Surrogate-model predictions

K on Hf's site next to a vacancy of Hf in polar orthorhombic HfO2 was studied in ML-predicted HSE06, where its reaction energy gain for K_Hf(-2) + v_Hf(-1) → K_Hf–v_Hf(-3) equals 1.84 eV. Within ML-estimated HSE06, a missing Si atom paired with a Cr interstitial in 4H-SiC is found to have a binding energy (positive if they attract) (Fermi level at the valence band's top) of 2.81 eV. Te on the N site next to an Y_Ga substitution in α-GaN was studied in estimated HSE06, where its complex binding energy with E_F at the valence band's top equals 0.17 eV. Within estimated HSE06, interstitial Na next to interstitial Ni in silicon is found to have an equilibrium binding energy at mid-gap of 0.06 eV. H at an interstitial site and S on the O sublattice on neighbouring sites in sapphire (Al2O3) was studied in ML-predicted HSE06 (remark: shallow levels aren't counted), where its ε(+3/+1) referenced to the valence band edge equals 1.11 eV.